Neither calculated nor measured, every value below is a machine-learned model's estimate of what the named method would find. Some random noise has been added.

If you need the segregation energy (energy change on moving the dopant from inside the semiconductor to its most stable interface site) for the Pd interstitial where Lu5Si3 meets Si(001) (remark: an idealized interface), ML-r2SCAN gives -2.12 eV.
The ML-r2SCAN+rVV10 relaxed work of separation (impurity left on the energetically preferred surface) for an interface holding 6.7e14 atoms/cm² of B between Os(0001) and tetragonal zirconia-type HfO2(101) (remark: this method failed a lab check: a work of adhesion's change between two substrates) is 2.4 J/m².
This section concerns substitutional Al at the buried interface of YGa6 (relaxed from COD 1523759)-covered Si(001) (remark: an idealized interface), whose best-site segregation energy in ML-r2SCAN is -1.1 eV.
If you need the pair binding energy (energy of the isolated neutral defects minus that of the neutral pair) for a single C atom replacing Te and an interstitial Li atom in adjacent positions in the CdTe lattice, ML-HSE06 gives 2.21 eV.
For interstitial Fe and a single Br atom replacing O on neighbouring sites in zircon, ZrSiO4, the ML-HSE06 neutral binding energy (referenced to the two isolated neutral defects, positive if pairing is favoured) is about -0.7 eV.
We consider interstitial Cl in the interfacial region of Hf2Si/SiGe(001) (remark: an idealized interface), for which the ML-r2SCAN dopant segregation energy (positive if the dopant prefers the semiconductor interior to every interface site) is -3.3 eV.
Method: ML-HSE06; property: defect-pair binding energy; structure: the first-neighbour pair formed by the Zn-on-Ge substitution and the Fe interstitial in SiGe (F-43m) (remark: all defects neutral); value: about 1.92 eV.
Using ML-r2SCAN, we find that the segregation energy for Sb at a site normally held by Si located at the SiGe(001)/Ag boundary (remark: an idealized interface) is -1.0 eV.
If ML-r2SCAN is used for interstitial Ag at the interface that SiGe(001) forms with Mo2C (remark: an idealized interface), the resulting interfacial segregation energy is -2.06 eV.
